Estimated by a model fitted to DFT

## CrB(010) [Cmcm]/BeO2H2(001) [P212121] stack
estimated r2SCAN+rVV10 results
remark: this method failed a lab check: work of separation
work of interfacial separation: 0.81 J m-2

## NiSi(011) [Pnma]/Co2B(101) [I4/mcm] stack
estimated r2SCAN+rVV10 results
work of interfacial separation: 4.73 J m-2

## SrTiO3(110) [Pm-3m]/Ag2SO4(011) [Fddd] stack
estimated r2SCAN+rVV10 results
work of interfacial separation: 1.41 J m-2

## Pd7Se2(001) [P21/c]/CsAgO(110) [I4/m] stack
estimated r2SCAN+rVV10 results
remark: this method failed a lab check: work of separation
work of interfacial separation: 0.84 J m-2

## F-43m CdSe(110) on F-43m CuI(100)
estimated r2SCAN+rVV10 results
work of interfacial separation: 0.35 J m-2

## Ta3Al2C(110) [P4132]/Cu2SiS3(010) [Cc] stack
estimated r2SCAN+rVV10 results
remark: this method failed a lab check: work of separation
work of interfacial separation: 2.38 J m-2

## Nb(110) in contact with NiSi2(111)
estimated r2SCAN+rVV10 results
remark: this method has passed no lab check, and failed one on pairs that react
work of separation (WoS): 3.63 J m-2

## As(0001) [R-3m]/TaS3(10-1) [P21/m] stack
estimated r2SCAN+rVV10 results
work of interfacial separation: 0.25 J m-2